These calculated values have been blurred a little, so none is exact.

For a system consisting of a GaAs1−xSbx (x = 0.8125)/GaSb heterostructure, coherently strained to (110)-oriented GaSb, the approximate HSE06 + spin-orbit coupling valence band offset of GaAs0.1875Sb0.8125 with respect to GaSb is 0.09 eV.
Approximate r²SCAN puts the free energy of solute segregation to grain boundaries for B solute in Ni at 500 K at about -1.62 eV.
If approximate HSE is used for a nearest-neighbor C(B)–Mg(B) pair in h-boron nitride (P63/mmc), the resulting binding energy Eb for C(B)^{+} + Mg(B)^{0} -> (C(B)–Mg(B))^{+} (isolated defects minus complex) is 1.03 eV.
Entry for the PtSTe/MoSSe vdW heterojunction: approximate r2SCAN+rVV10 with HSE06 band edges conduction band offset of PtSTe with respect to MoSSe = -0.03 eV.
Evaluating the binding energy Eb for Mg(B)^{-} + V(B)^{-} -> (Mg(B)–V(B))^{2-} (isolated defects minus complex) for a nearest-neighbor Mg(B)–V(B) pair in hexagonal boron nitride (remark: Mg_B–v_B(-2) may not be converged; Mg_B–v_B can rearrange into a lower defect; v_B can rearrange into a lower defect) with approximate HSE gives about 1.41 eV.
With approximate r²SCAN, the segregation energy relative to bulk silicon for Ge on (110) Si with Se substitution for either Ge or Si at the interface (0.8 x 10^14 cm^-2) is about -0.1 eV.
The short answer is that the approximate r²SCAN (0/−) thermodynamic transition level above the valence band edge for B on Si's site next to N on O's site in Si2N2O (Cmc21) is about 1.62 eV.
For a system consisting of Fe in place of Ga or In at the interface of In0.25Ga0.75N on GaN(0001) (2.85×10¹⁴ per cm²) (remark: a nearly equal site gives another shift), the approximate r²SCAN shift in band alignment of In0.25Ga0.75N with respect to GaN is about 0.0 eV.
The approximate r2SCAN+rVV10 with HSE06 band edges number for the valence band offset of SnS2 with respect to GaSe of the GaSe/SnS2 vdW heterojunction (remark: this method failed a lab check: barrier for holes) is -0.44 eV.
The approximate r2SCAN+rVV10 data give the work of interfacial separation for a P-43m Cu3VS4(110)/P3221 SiO2(10-10) junction as about 1.61 J m-2.
Checked the approximate HSE metastable (0/−) thermodynamic transition level below the conduction band edge for a nearest-neighbor N(O)–P(Si) pair in hafnium orthosilicate (I41/amd) and got 0.0 eV.
The approximate HSE functional places the binding energy Eb for neutral defects (isolated defects minus complex) for Sn on Si's site next to interstitial N in diamond cubic Si (Fd-3m) at 0.61 eV.
The approximate r²SCAN result for the Em along [0 0 1] of Zn migration by the interstitial mechanism in SiO2 (P3221, α-quartz, charge +2) is about 0.49 eV.
